Estimates, from a fitted model

Columns: ML-estimated band gap [eV]; ML-estimated static dielectric constant; ML-estimated atomic volume Ω [Å^3]; ML-estimated formation enthalpy [eV per atom]; ML-estimated thermal conductivity k [W/(m K)]
K0.5Rb1.5H4Pd: 3.5 5.9 19.6 -0.33 1.8
CuGa₃O₅: 2.9 10.4 10.8 -2.0 6.6
AsCaOPr: 1.8 21.2 22 -2.5 3.0
CaLa₂O₂Se₂: 3.2 17.5 22 -3.1 2.7
Bi₆MgO₁₅Pb₃Sr₂: 2.7 30.9 17.2 -1.6 1.0
Sn0.96Co0.04O2 (P42/mnm): 3.6 12.7 11.7 -2.0 64
Al₀.₃₁In₀.₆₉P: 2.1 11.4 24 -0.48 11
Sr2SbN3: 1.8 15.2 17.0 -0.64 4.1
CsFeTe3O8 (R-3): 2.5 14.8 16.9 -1.4 1.4
Ba₀.₈Sr₀.₂PdI₄O₁₂ (P1, no. 1): 2.0 8.4 16.5 -0.77 1.2
ErIn₂.₉₄Bi₀.₀₆S₆: 1.4 22.6 22 -1.1 1.1
NaGa₀.₄In₀.₆Te₂: 1.4 16.8 30 -0.70 0.68
Sn0.2Sb0.8OsSe: 0.60 25.3 19.8 -0.24 3.9
Cd0.94Nb0.06Sb: 0.54 27.2 28 -0.09 1.5
Cu₀.₆₇₅In₀.₆₂Ge₀.₃₂₈₅Zr₀.₀₃₆₅S₂: 1.9 10.8 21 -0.61 1.6
O₄ScTa: 5.1 23.4 11.5 -3.5 5.1